Rough figures, taken from calculations and perturbed at random

At the approximate DFT-HSE06 level, an Al–Al defect pair (Al(Zn)–Al(Zn)) in ZnO shows a binding energy E_b (neutral defects, positive if bound) of -0.47 eV. At the approximate DFT-HSE06 level, a Zn–C defect pair (Zn(Al)–C(O)) in α-Al₂O₃ (remark: C_O–Zn_Al(-2) is lower with its parts further apart) shows a trap level E_t − E_v (1−/2−) of 4.49 eV. At the approximate DFT-HSE06 level, Naᵢ diffusion in ZnSe (singly positive) shows a 3D migration barrier of 0.99 eV. At the approximate DFT-HSE06 level, a Si–Si defect pair (Si(C)–Si(C)) in 4H-SiC (space group P6₃mc) shows a trap level E_t − E_v (2+/1+) of 0.87 eV. According to approximate DFT-HSE06, a vacancy of Be next to a vacancy of Be in wurtzite BeO (space group P63mc) (remark: v_Be–v_Be can rearrange into a lower defect) has a binding energy E_b ((v(Be)–v(Be))[0] from v(Be)[0] + v(Be)[0], positive if bound) of 0.81 eV. According to approximate DFT-HSE06, an O–C defect pair (O(N)–C(N)) in AlN has a trap level E_t − E_v (2+/1+) of 0.12 eV. At the approximate DFT-HSE06 level, Ga on Sn's site next to Ta on Sn's site in rutile SnO2 (space group P42/mnm) shows a donor ionization energy (1+/0) of 2.44 eV. At the approximate DFT-HSE06 level, a vacancy–F defect pair (v(O)–F(O)) in cubic Y₂O₃ (space group Ia3̄) shows a trap level E_t − E_v (2+/1+) of 3.46 eV.